Surrogate-model predictions

With ML-estimated HSE06, we obtain for the Na-on-La substitution and the Cr_i defect side by side in hexagonal La2O3 (P-3m1) a binding energy (positive if they attract) (Na_La(-2) + Cr_i(+1) → Na_La–Cr_i(-1)) of 0.84 eV. Calculations on a pair made of vanadium in an interstitial position and a substitutional Sn atom in diamond cubic Si (Fd-3m, No. 227) with estimated HSE (remark: shallow levels aren't counted) yield a transition level above valence band (+1/0) of 1.02 eV. Calculations on Cl on As's site next to interstitial C in B3 AlAs with estimated HSE06 yield a neutral complex dissociation energy of 2.59 eV. Calculations on Fe on Hf's site next to interstitial H in monoclinic HfO2 (P21/c) with ML-estimated HSE06 yield a pair binding energy at total charge -3 of -0.29 eV.